Machine-learning estimates, not calculations

We ran ML-estimated r2SCAN+rVV10 on P6/mmm MgB2(10-11) on Im-3m Nb(111) and found that its ideal work of separation is 3.45 J/m^2.
When Cmc21 WP2(111) on P-3m1 Ni2In3(10-10) is calculated with ML-estimated r2SCAN+rVV10, the ideal work of separation is 2.56 J/m^2.
We ran ML-estimated r2SCAN+rVV10 on R-3m SrCN2(01-12) on P-3m1 MgAl2C2(10-11) and found that its ideal work of separation is 1.02 J/m^2.
When cubic niobium-tin (110)/hexagonal BaAg₅ (112̄1) is calculated with ML-estimated r2SCAN+rVV10, the ideal work of separation is 2.37 J/m^2.
We ran ML-estimated r2SCAN+rVV10 on P41212 Ti5Si4(001) on Cmc21 Ag2GeS3(100) (remark: this method failed a lab check: work of separation) and found that its ideal work of separation is 2.25 J/m^2.
When R-3m PtCoO2(01-12) on Pm-3m TbZn(110) is calculated with ML-estimated r2SCAN+rVV10, the ideal work of separation is 3.44 J/m^2.
We ran ML-estimated r2SCAN+rVV10 on Fm-3m NbN(100) on Fm-3m PbSe(100) (remark: this method failed a lab check: work of separation) and found that its ideal work of separation is 1.12 J/m^2.
When Im-3m Li(100) on Im-3m Ta(100) is calculated with ML-estimated r2SCAN+rVV10, the ideal work of separation is 1.84 J/m^2.
We ran ML-estimated r2SCAN+rVV10 on D03-ordered triiron aluminide (100)/cubic sodium fluoride (100) (remark: this method failed a lab check: work of separation) and found that its ideal work of separation is 0.62 J/m^2.
When the Zr-ended calcium zirconate (010) (orthorhombic perovskite type)–yttrium (0001) interface is calculated with ML-estimated r2SCAN+rVV10 (remark: this method failed a lab check: a work of adhesion's change between two substrates), the ideal work of separation is 1.91 J/m^2.
When P-3m1 HfSe2(0001) on P63/mmc SrCuAs(0001) is calculated with ML-estimated r2SCAN+rVV10, the ideal work of separation is 0.85 J/m^2.
We ran ML-estimated r2SCAN+rVV10 on cubic SiGe (110)/cubic rubidium hexachloroplatinate (110) and found that its ideal work of separation is 0.75 J/m^2.
When orthorhombic scandium monosilicide (001)/cubic FeNi₃ (100) is calculated with ML-estimated r2SCAN+rVV10, the ideal work of separation is 3.86 J/m^2.
We ran ML-estimated r2SCAN+rVV10 on hexagonal yttrium diboride (101̄0)/rhombohedral RbTmS₂ (0001) (remark: this method failed a lab check: work of separation) and found that its ideal work of separation is 0.65 J/m^2.
When the nickel monosilicide (011) (MnP type)–Cu₃Au (111) interface is calculated with ML-estimated r2SCAN+rVV10 (remark: this method has passed no lab check, and failed one on pairs that react), the ideal work of separation is 2.8 J/m^2.
We ran ML-estimated r2SCAN+rVV10 on P63/mmc Ti(10-10) on Pm-3m MgAu(100) and found that its ideal work of separation is 3.29 J/m^2.